Estimated by a model fitted to DFT

| crystal | case | theory | binding energy (Fermi level at the valence band's top) [eV] |
|---|---|---|---|
| α-Al2O3 | Zr_Al-Cu_i complex | estimated HSE06 | -1.08 |